Machine-learning estimates, not calculations

* rutile GeO2 (space group P42/mnm), Sn_Ge-O_i pair: estimated HSE06 binding energy (positive if they attract) (Sn_Ge(0) + O_i(-2) → Sn_Ge–O_i(-2)) 0.16 eV
* 4H-SiC, substitutional Sr on the Si site paired with a single Cr interstitial at nearest-neighbour distance: surrogate HSE06 energy released by the reaction Sr_Si(-2) + Cr_i(+1) → Sr_Si–Cr_i(-1) 1.74 eV